| Crystal | Space group | Case | Method | Remark | Result |
|---|---|---|---|---|---|
| As1 Ge1 La2 Pd2 | P6̄m2 | - | ML-r²SCAN | - | DOS at EF with SOC 0.463 per eV per atom |
| amorphous Ni56Ba32Zr12 oxynitride with 14% N | - | - | ML-r2SCAN+rVV10 | a learned potential made the glass | ⟨CN_cation⟩ 5.43 |
| Bi1 Ga7 O12 | P1̄ | (010)-oriented surface, from the bulk band edges | ML-HSE06 | - | CBM depth below vacuum 3.16 eV |
| tetragonal FePt(001) with a cementite-type Cr₃C(010) overlayer | - | - | ML-r2SCAN+rVV10 | - | Φ(film) − Φ(substrate) -0.11 eV |
| Ag1 Rb3 Te1 | P2₁/m | - | ML-r2SCAN+rVV10 | - | ΔEf with SOC -0.63 eV/atom |
| Co5 Cu1 P6 | Immm | - | ML-r²SCAN | - | ρλ product along the best axis 13.8 ×10⁻¹⁶ Ω m² |
| Ca1 Fe1 La1 Nb1 O6 | P1̄ | - | ML-HSE06 | - | predicted direct band gap 2.45 eV |
| Cr1 I2 N1 O2 P1 | C2 | - | ML-r2SCAN+rVV10 | - | widest gap in the phonon density of states 360 cm-1 |